At the ML-r2SCAN meta-GGA level, Pd6ZrY5 (Immm, No. 71) shows a cohesive energy of 5.09 eV/atom.
According to ML-r2SCAN meta-GGA, Mo2AgN3 (P-62m, No. 189) has a cohesive energy of 5.00 eV/atom.
According to ML-r2SCAN+rVV10, Tc5Rb4Fr6Br5Cl25 (I4mm, No. 107) has a cohesive energy of 3.50 eV/atom.
According to ML-r2SCAN meta-GGA, CaHfTeO6 (P-31c) has a cohesive energy of 5.60 eV/atom.
According to ML-r2SCAN+rVV10, C10H3Cl6NO (P21) has a cohesive energy of 4.95 eV/atom.
At the ML-r2SCAN meta-GGA level, Zn2VPO7 (Cm) shows a cohesive energy of 5.02 eV/atom.
At the ML-r2SCAN meta-GGA level, Nb3Ca5LiC3O19 (P-42m, No. 111) shows a cohesive energy of 6.15 eV/atom.
At the ML-r2SCAN+rVV10 level, CsRb3K4Br8 (R-3m) shows a cohesive energy of 3.15 eV/atom.
At the ML-r2SCAN meta-GGA level, Gd3Fe2RhN6 (P-3m1) shows a cohesive energy of 5.52 eV/atom.
According to ML-r2SCAN+rVV10, Bi2BaLi2 (P4/nmm, No. 129) has a cohesive energy of 2.92 eV/atom.
According to ML-r2SCAN+rVV10, Pt5O8 (P-3m1, No. 164) has a cohesive energy of 4.62 eV/atom.
According to ML-r2SCAN+rVV10, Pt4Ni12S15O5 (P21212, No. 18) has a cohesive energy of 4.64 eV/atom.